Within ML-DFT-HSE06, Ti2N5As (space group No. 55) is found to have an estimated band gap of 0.4 eV.

IrO2 (100)/BaZnOS (010) was studied in ML-r²SCAN+rVV10 (remark: this method failed a lab check), where its work of separation equals 1.3 J/m².

Within ML-DFT-r2SCAN, C15H14N2O3(112) (space group No. 15) is found to have a surface energy of 0.1 J/m2.

Within ML-r²SCAN and r²SCAN+rVV10, BaAl4Se7 (space group No. 7) is found to have an electronic permittivity of 5.3.

Within ML-r²SCAN and r²SCAN+rVV10, La6Ge2VS14 (space group No. 143) is found to have a static dielectric constant of 15.

Within ML-DFT-r2SCAN, La6Mn5In5Rh6 (space group Pnnn) is found to have a plasma frequency of 1.6 eV.

Sr2IrCu3As4 (space group No. 115) was studied in ML-DFT-r2SCAN, where its estimated band gap equals 0.0 eV.

Within ML-r²SCAN with HSE06 band edges, interstitial H (H_{i}) in Ti2Ir2BiAs (space group No. 6) (at the allowed chemical potentials that minimize its formation energy) (remark: further charges may be stable) is found to have a formation energy with Fermi level in mid gap of 1.5 eV.

Within ML-r²SCAN+U, MgCoAl4O8 (space group No. 216) (at 300 kelvin) is found to have an isotopically pure lattice thermal conductivity of 32 W/(m K).

Within ML-HSE06 on a learned potential's paths, Se migration by the vacancy mechanism in SrSeO4 (space group I41/a) (charge: 3, path: the easiest) is found to have a migration barrier of 1.7 eV.

Within ML-r²SCAN+rVV10, Ge4SiS6 (space group No. 156) (at 300 kelvin) is found to have an isotopically pure lattice thermal conductivity of 2.7 W/(m K).

The (100) surface of CuPSe2 (space group C2/c) was studied in ML-r²SCAN+rVV10, where its ionization energy equals 5.0 eV.

Within ML-r²SCAN+rVV10, a neutral Te-site vacancy (V_{Te}) in Mg2TeSe (space group No. 122) (in the tellurium-rich limit) is found to have a formation energy of 4.1 eV.

Within ML-r²SCAN+rVV10 with HSE06 band edges, Sn(100) on Ta3N5(110) (pseudobrookite structure) is found to have an electron barrier of 0.2 eV.

Mg7Zn (space group No. 164) was studied in ML-DFT-r2SCAN, where its shear modulus equals 20 GPa.

amorphous Hf54Ba29Y17 oxide was studied in ML-r²SCAN+rVV10 (remark: a learned potential made the glass), where its formation energy equals -3.6 eV/atom.

A single Na ↔ W site swap in Na2W2O7 (space group No. 2) (charge: 0) was studied in ML-DFT-r2SCAN, where its energy to exchange two nearby atoms equals 3.8 eV.

Within ML-r²SCAN+rVV10, CrB4 (100)/Sn (100) (remark: this method failed a lab check) is found to have a work of separation of 3.1 J/m².

A Ge antisite on the C site (Ge_{C}) in GeC (space group No. 216) was studied in ML-DFT-HSE06 (remark: further charges may be stable), where its transition level above valence band (+1/0) equals 0.3 eV.

Ti8W2Ir (space group No. 12) was studied in ML-DFT-r2SCAN, where its formation energy equals -0.2 eV/atom.

Within ML-r²SCAN+rVV10, amorphous Nb83Si12Ti5 oxide (remark: a learned potential made the glass) is found to have a Young's modulus of 64 GPa.

Within ML-DFT-r2SCAN, yttrium in iridium at 800 K is found to have a free energy of segregation to grain boundaries of -1.4 eV.

Within ML-DFT-r2SCAN, the (201) surface of ZrCoNiAu2 (space group P4/nbm) is found to have a work function of 4.5 eV.

amorphous As27Ge36S26Al11 was studied in ML-r²SCAN with HSE06's shift (remark: a learned potential made the glass; this method failed a lab check), where its estimated Tauc gap equals 0.9 eV.

the Pt3Sn (111)/LaScO3 (100) interface was studied in ML-r²SCAN+rVV10 with HSE06 band edges, where its electron barrier equals 3.0 eV.

Within ML-r²SCAN on a learned potential's paths, Ni migration by the vacancy mechanism in Ni3Ge4 (space group C2/m) (path: the easiest) is found to have a migration barrier of 1.2 eV.

K24Mo11O45 (space group No. 1) was studied in ML-DFT-r2SCAN, where its shear modulus equals 11 GPa.

Within ML-r²SCAN with HSE06 band edges, ErBi deposited on β-Ga2O3 (100) (remark: this method failed a lab check; 4f levels left out) is found to have an electron barrier of 0.1 eV.

amorphous Zr61Mg39 oxide was studied in ML-r²SCAN+rVV10 (remark: a learned potential made the glass), where its Young's modulus equals 136 GPa.

RhNi4Ge (space group No. 12) was studied in ML-DFT-r2SCAN, where its plasma frequency equals 4.1 eV.

Within ML-r²SCAN+rVV10, Al3Sc(111) on NaTaO3(120) (orthorhombic perovskite structure) (remark: this method failed a lab check) is found to have a work of separation of 1.0 J/m².

the Ho0.6B0.4O1.5–Si interface was studied in ML-r²SCAN with hybrid band edges (remark: a learned potential made the glass; this method failed a lab check; 4f levels left out), where its electron barrier equals 2.2 eV.